compound; symmetry; method; valence-band spin-splitting energy [meV]
CsCa7AgH12Br4; Cmm2; ML-r²SCAN with spin–orbit coupling; 0.55